{"formula": "CdS2Zn", "sg": "I-42d", "case": "(110) facet, from the bulk band edges", "xc": "ML-hybrid DFT (HSE06)", "ionisation energy [eV]": 6.7}
{"formula": "non-crystalline (CaO)0.527(SiO2)0.398(Al2O3)0.075", "xc": "ML-r²SCAN with HSE06's shift", "remark": "a learned potential made the glass; this method failed a lab check", "estimated E_Tauc [eV]": 6.1}
{"formula": "CdMo3O16Y4", "sg": "P2/c", "xc": "ML-DFT (r2SCAN)", "effective mass of electrons [mₑ]": 5}
{"formula": "Ga9Pd2Sc3", "sg": "Immm", "case": "(011) facet", "xc": "ML-DFT (r2SCAN)", "surface formation energy [J/m2]": 1.1}
{"formula": "film of Ba2PbO4 (001) on Cu2CdSnTe4 (001)", "xc": "ML-r²SCAN+rVV10 with HSE06 band edges", "VBM of Ba2PbO4 relative to Cu2CdSnTe4 [eV]": -1.9}
{"formula": "Pt2Y3Zn", "sg": "Pnma", "case": "(100) facet", "xc": "ML-RPBE", "H adsorption energy (RPBE) [eV]": -0.6}
{"formula": "AlCdHSe3", "sg": "Cm", "case": "cadmium monovacancy, at the allowed chemical potentials that minimize its formation energy", "xc": "ML-r²SCAN+rVV10 with HSE06 band edges", "remark": "further charges may be stable", "defect formation energy E^f for a mid-gap Fermi level [eV]": 0.7}
{"formula": "Be2FeMo2ScSi2", "sg": "Fm-3m", "xc": "ML-DFT (r2SCAN)", "unscreened plasma frequency [eV]": 3.2}